Zn₉Nb₂Ca₃O₁₇ [#9] was studied in ML-r2SCAN, where its shear modulus G equals 43.1 GPa.
Within ML-r2SCAN+rVV10 with HSE06 band edges, the interface between Al₃Sc(111) and CaO(001) is found to have an n-type SBH of 1.85 eV.